nickel iridium antimonide Ni2IrSb6 (P-31m) by ML-r2SCAN meta-GGA → first (lowest) plasmon energy 17.2 eV